Au4Pd7Ge6 [Im-3m] / ML-r2SCAN / energy of cohesion 4.03 eV per atom
Dy5Cu14Ge14Se25 [R-3m] / ML-r²SCAN+rVV10 / energy of cohesion 4.16 eV per atom
Mn3Al3Bi2Pt4 [P21/m] / ML-r2SCAN / energy of cohesion 4.59 eV per atom
Ac5Te4Se [I4/mmm] / ML-r²SCAN+rVV10 / energy of cohesion 5.06 eV per atom
TiRu2O6 [P21/c] / ML-r2SCAN / energy of cohesion 5.71 eV per atom
LuCr2Si2 [I4/mmm] / ML-r2SCAN / energy of cohesion 4.65 eV per atom
Lu3U21Si8 [Cm] / ML-r2SCAN / energy of cohesion 5.51 eV per atom
NaLa3In2Se8 [Cmc21] / ML-r2SCAN / energy of cohesion 4.38 eV per atom
BiNi2S3 [P-3m1] / ML-r²SCAN+rVV10 / energy of cohesion 3.98 eV per atom
SnGeTeSe [Pmn21] / ML-r²SCAN+rVV10 / energy of cohesion 3.40 eV per atom
Bi2IrO5 [P1] / ML-r²SCAN+rVV10 / energy of cohesion 4.54 eV per atom
AlHTe [C2/m] / ML-r²SCAN+rVV10 / energy of cohesion 3.16 eV per atom